Estimates, from a fitted model

# ML-estimated average volume per atom [Å³]; ML-estimated highest zone-center phonon frequency [wavenumbers]; ML-estimated nanoindentation hardness [GPa]; ML-estimated energy of formation [eV/atom]; ML-estimated compression modulus [GPa]
Cs2SeBr6 is 34 220 0.76 -1.08 14.1
MgSrMoF is 21 350 2.87 -1.24 54
B8H5BaS5 is 15.3 3000 2.32 -0.49 16.7
Nb2GaV3 is 15.3 320 8.1 -0.21 181
K2SrAlF7 is 15.3 610 1.92 -3.74 46.0
B2H10WO7 is 8.9 3400 1.95 -1.26 22.9
TlBTe3 is 29 730 1.16 -0.07 22.3
SrAg2Hg2O4 [P4/nbm, No. 125] is 17.2 610 2.55 -0.95 59
BaGdSc2AgTe6 is 30 220 1.89 -1.40 42.6
Ca2Fe2H2S2O [I4/mmm, No. 139] is 14.5 1400 3.63 -1.36 61
CuH4C3N2I3 is 18.4 3200 1.79 0.00 11.8
Er2Ge2In is 22 230 3.24 -0.75 76
CaSbBrO2 is 19.6 630 2.17 -2.18 41.0
KSbAsSe5 is 29 290 0.82 -0.43 16.7
MnNiAs is 13.8 280 4.64 -0.36 99
Na2Sb3P3O13 is 14.0 1100 3.94 -2.13 37.5
AsCl2F3 is 21 730 0.84 -1.50 7.4
Cs2K6Nb2Se3O18 is 17.5 910 1.94 -1.95 32.8
Na2Mg5Si6H2O19 is 11.1 1600 7.3 -2.92 81
MgMoGaPt3O7 is 11.5 770 8.7 -1.49 199
Al1.94B0.06GaAs3 is 22 440 6.2 -0.51 76
CsFeTe2 is 37 240 0.92 -0.63 17.3
Ru2H6O5Se4 is 13.5 2500 2.19 -0.67 25.3
ZrBe is 15.8 470 4.82 -0.19 106